Estimates for ideal, clean interfaces

| Formula | Theory | Work of separation [J/m2] |
|---|---|---|
| YMg (110)/Ta4AlC3 (0001) | ML-predicted r2SCAN+rVV10 | 3.1 |
| Pd3Te2 (110)/MoP2 (010) | ML-predicted r2SCAN+rVV10 | 1.7 |